non-crystalline Zr0.52Hf0.48O0.8N0.8 by ML-r²SCAN with HSE06's shift (remark: a learned potential made the glass; this method failed a lab check) → predicted Tauc gap energy ET 3.05 eV
CdGeKP2 in P-1 by ML-r²SCAN+rVV10 → conduction-band effective mass 0.53 mₑ